Machine-learning estimates, not calculations

{"compound": "HfO2", "system": "P(i), q = +1, monoclinic", "method": "surrogate r2SCAN", "rate-limiting migration barrier [eV]": 2.31}
{"compound": "4H-SiC", "system": "sulfur replacing a silicon atom beside magnesium on the silicon site", "method": "surrogate HSE06", "remark": "shallow levels aren't counted", "(-1/-2) level measured from the valence band maximum [eV]": 3.06}